{"formula": "junction between In0.125Al0.625Ga0.25N and In0.0625Al0.9375N on a (0001) Al0.6875Ga0.3125N substrate", "xc": "ML-HSE06 + SOC", "remark": "this method failed a lab check", "hole barrier from In0.125Al0.625Ga0.25N into In0.0625Al0.9375N [eV]": 0.37}
{"formula": "triclinic C14H14O3", "sg": "P-1, #2", "xc": "ML-r2SCAN+rVV10, averaged at 300 K", "average hole effective mass [mₑ]": 9.0}
{"formula": "tetragonal Hf2GeTeO9", "sg": "I4_1/a, #88", "xc": "ML-r2SCAN", "bulk modulus K [GPa]": 207}
{"formula": "cubic Ca3In2Si3O12", "sg": "Ia-3d, #230", "case": "Sc atom occupying a Si lattice site", "xc": "ML-HSE06", "remark": "further charges may be stable", "(1+/0) donor level above the valence band [eV]": 0.63}
{"formula": "InGaP2(100) (P-4m2) [zincblende (110)] covered by AlGaN2(010) (Pmc2_1) [wurtzite (10-10)]", "xc": "ML-r2SCAN+rVV10 with HSE06 band edges", "hole barrier from AlGaN2 into InGaP2 [eV]": -1.68}
{"formula": "tetragonal intermetallic TiTa4Fe5", "sg": "P4/mmm, #123", "xc": "ML-r2SCAN", "intraband plasma frequency [eV]": 4.29}
{"formula": "Ca3Ti2O7(100) (Cmc2_1)/boron nitride (110) (F-43m) interface", "xc": "ML-r2SCAN+rVV10", "remark": "this method failed a lab check", "work of separation [J/m²]": 1.20}
{"formula": "rhombohedral rubidium cesium magnesium bromide Rb3Cs3MgBr8", "sg": "R-3m, #166", "xc": "ML-r2SCAN+rVV10", "m_h [mₑ]": 8.0}
{"formula": "NpRbCl6", "sg": "C2", "xc": "ML-r2SCAN+rVV10", "m_e* [mₑ]": 14.6}
{"formula": "Ba4Ti12Nb3In17Rh2", "sg": "P4/mmm", "xc": "ML-r2SCAN", "elastic shear modulus [GPa]": 36.7}
{"formula": "glassy Ta0.91Zr0.09O2.455", "xc": "ML-r2SCAN+rVV10", "remark": "a learned potential made the glass", "per-atom formation energy [eV atom⁻¹]": -3.08}
{"formula": "(010) triclinic Cu2H4C3SeN2O2 surface", "sg": "P-1, #2", "case": "from the bulk band edges", "xc": "ML-r2SCAN+rVV10", "ionization energy [eV]": 4.63}
{"formula": "hexagonal intermetallic CsSnBi", "sg": "P6_3mc, #186", "xc": "ML-r2SCAN", "predicted E_gap [eV]": 0.24}
{"formula": "orthorhombic aluminum titanium tantalum nitride AlTiTaN4", "sg": "Cmc2_1, #36", "xc": "ML-r2SCAN", "ρ(300 K) [micro-ohm cm]": 69}
{"formula": "melt-quenched amorphous Ag10Cu83Ga7", "xc": "ML-r2SCAN+rVV10", "remark": "a learned potential made the glass", "Young's modulus [GPa]": 83}
{"formula": "tetragonal scandium hafnium nitride Sc2HfN3", "sg": "P4/nmm, #129", "xc": "ML-r2SCAN", "elastic shear modulus [GPa]": 186}
{"formula": "monoclinic intermetallic Zr3Au4Cu2", "sg": "C2/m, #12", "xc": "ML-r2SCAN", "intraband plasma frequency [eV]": 3.71}
{"formula": "orthorhombic barium chromium tungsten oxide BaCrWO6", "sg": "Pmc2_1, #26", "xc": "ML-HSE06", "electronic part of the relative permittivity (ε_el)": 4.54}
{"formula": "monoclinic Ra5V3O12F", "sg": "P2_1/m, #11", "xc": "ML-r2SCAN", "m_e* [mₑ]": 11.5}
{"formula": "junction between β-Al0.25In0.25Ga1.5O3 and β-In0.25Ga1.75O3 on a (001) β-Al0.75In0.25GaO3 substrate", "xc": "an ML model of a dielectric-dependent hybrid + SOC", "remark": "this method failed a lab check", "electron barrier from β-Al0.25In0.25Ga1.5O3 into β-In0.25Ga1.75O3 [eV]": -0.17}
{"formula": "Ti2AlC(0001) (P6_3/mmc) contact to gadolinium sesquisulfide (10-1) (P2_1/m)", "xc": "ML-r2SCAN+rVV10 with HSE06 band edges", "remark": "this method failed a lab check; 4f levels left out", "Φ_Bn [eV]": 0.01}
{"formula": "(110) cubic cesium vanadium nitride CsVN2 surface", "sg": "Fd-3m, #227", "xc": "ML-r2SCAN+rVV10", "ionization energy [eV]": 3.02}
{"formula": "orthorhombic BaCa7Mn6Ti2O24", "sg": "Amm2, #38", "xc": "ML-HSE06", "predicted E_gap [eV]": 2.10}
{"formula": "trigonal VFe2O3F9", "sg": "P321, #150", "xc": "ML-r2SCAN", "remark": "without LO-TO splitting", "top zone-centre optical mode [cm-1]": 1382}